# Surrogate-model predictions for possibly hypothetical materials (not first-principles results)

When BaMoO<sub>3</sub>(100) [Pm-3m] on LaTaO<sub>4</sub>(100) [P2<sub>1</sub>/c] is calculated with ML-r2SCAN+rVV10 with HSE06 band edges (remark: this method failed a lab check), the electron barrier is 1.0 eV.
We ran ML-r2SCAN+rVV10 with HSE06 band edges on Nb<sub>3</sub>Pt(111) [Pm-3n] on CaSO<sub>4</sub>(001) [Cmcm] (remark: this method failed a lab check) and found that its electron barrier is 3.0 eV.
When NbTe<sub>4</sub>(100) [P4/mcc] on Sr<sub>3</sub>SiO(010) [Pnma] is calculated with ML-r2SCAN+rVV10 with HSE06 band edges (remark: this method failed a lab check), the electron barrier is 0.7 eV.
When P63/mmc Zn(0001) on P21/c GeS2(001) is calculated with ML-r2SCAN+rVV10 with HSE06 band edges (remark: this method failed a lab check), the electron barrier is 0.8 eV.
When Ta<sub>5</sub>B<sub>6</sub>(010) [Cmmm] on BaNiF<sub>6</sub>(11-20) [R-3m] is calculated with ML-r2SCAN+rVV10 with HSE06 band edges (remark: this method failed a lab check), the electron barrier is 0.5 eV.
We ran ML-r2SCAN+rVV10 with HSE06 band edges on Fm-3m ScAs(100) on P-43m Cu3TaSe4(100) (remark: this method failed a lab check) and found that its electron barrier is 0.9 eV.
When RuAl(110) [Pm-3m] on RhF<sub>3</sub>(01-12) [R-3c] is calculated with ML-r2SCAN+rVV10 with HSE06 band edges (remark: this method failed a lab check), the electron barrier is 1.5 eV.
When NdTe(100) [Fm-3m] on Ga<sub>6</sub>As(01-12) [R-3m] is calculated with ML-r2SCAN+rVV10 with HSE06 band edges (remark: this method failed a lab check; 4f levels left out), the electron barrier is 0.4 eV.